# Values estimated by a neural network for materials that may not exist (not calculations)

AlInTa4C2 [No. 187] / ML-DFT (r2SCAN) / plasma frequency 4.20 eV